| crystal | space group | system | theory | remark | result |
|---|---|---|---|---|---|
| CdZr4(AsO4)6 | R-3 | - | ML-r²SCAN | - | G 34.6 GPa |
| In0.0625Al0.9375As0.8125P0.1875/InAs on InP(001) | - | - | ML-HSE06+SOC | this method failed a lab check | valence band offset Ev(In0.0625Al0.9375As0.8125P0.1875) − Ev(InAs) -0.53 eV |
| YMg2Pd(131) slab | Cmcm | - | ML-RPBE | - | nitrogen adsorption energy calculated with the RPBE functional -1.40 eV |
| melt-quenched amorphous Sn15In12Te23Se50 (at.%) | - | - | ML-r2SCAN+rVV10 | a learned potential made the glass | modulus of elasticity 23.8 GPa |
| beryllium (Be) | P63/mmc | dilute Cu impurity | ML-r²SCAN | - | enthalpy of solution from the pure element 0.60 eV |
| melt-quenched amorphous AlO0.81N0.46 | - | - | ML-r2SCAN+rVV10 | a learned potential made the glass | modulus of elasticity 192 GPa |
| KCrSeS | P-1 | - | ML-r2SCAN+rVV10 | - | r2SCAN-BTE orientationally averaged lattice thermal conductivity at 300 K in the isotopically pure limit 5.2 W m⁻¹ K⁻¹ |
| melt-quenched amorphous HfO2-TiO2-ZrO2 (molar ratio 48:29:23) | - | - | ML-r2SCAN+rVV10 | a learned potential made the glass | density (d) 7.06 g/cm3 |